Predictions of a model fitted to DFT for known or invented materials (not calculations)

formula & method & predicted energy gap of the first layer [eV] \\
\hline
GaSb$_{0.75}$As$_{0.25}$/AlSb heterostructure, strained to In$_{0.6875}$Ga$_{0.3125}$As (001) & ML-HSE06 + SOC & 0.60 \\